Surrogate-model predictions

TaN (11-20) (P-62m)/SrSn (010) stack; ML-estimated r2SCAN+rVV10; work of separation per unit area: 1.44 J/m^2
Na3OCl (100)/BaTe (100) stack; ML-estimated r2SCAN+rVV10; work of separation per unit area: 0.51 J/m^2
Mn2Au (001)/Zr5Te4 (100) stack; ML-estimated r2SCAN+rVV10; work of separation per unit area: 1.47 J/m^2
Co2FeAl (100)/Ir (111) stack; ML-estimated r2SCAN+rVV10; work of separation per unit area: 5.07 J/m^2